Estimated by a model fitted to DFT

Crystal  System  Method  Remark  Depth of the +1/0 level below the CBM [eV]
β-Si3N4  nearest-neighbour pair of the P_N substitutional defect and Ge on the Si sublattice  estimated HSE06  shallow levels aren't counted  4.84